Machine-learning estimates, not calculations

Within ML-predicted r²SCAN+rVV10, P4_2/ncm AuI(001) on a P4/nmm TmOI(001) substrate is found to have a work per unit area to separate the interface into two free surfaces of 0.19 J m-2.
Within ML-predicted r²SCAN+rVV10, I-43d Cu15Si4(100) on an Im-3m V(100) substrate is found to have a work per unit area to separate the interface into two free surfaces of 3.81 J m-2.